# Predictions of a model fitted to DFT for real and hypothetical materials (not simulated directly)

1. Pt2Si deposited on ZnTe(110): ML-r2SCAN meta-GGA interfacial energy γ 1.03 J/m²
2. CaAu2SiSeS3 (space group P1): ML-r²SCAN and r²SCAN+rVV10 high-frequency dielectric constant ε_∞ 6.33